ML estimates for real and hypothetical materials (not simulated directly).

Cs2SnAs2O6 [P-3m1, no. 164] / ML-r²SCAN / effective hole mass 3.1 m_e
(10-1) KRbPaS3 surface [C2/m, no. 12] / ML-r²SCAN / E_vac − E_VBM 2.6 eV
MgS0.1875Te0.8125/CdSe0.125Te0.875 on CdTe(110) / ML-HSE06 + SOC (remark: this method failed a lab check) / conduction band discontinuity ΔE_c (positive if higher in CdSe0.125Te0.875) -0.8 eV
P6/mmm YSi2(10-10) on Fm-3m Na2S(111), fit 3 / ML-r²SCAN+rVV10 (remark: this method failed a lab check) / work of interfacial separation 0.4 J m-2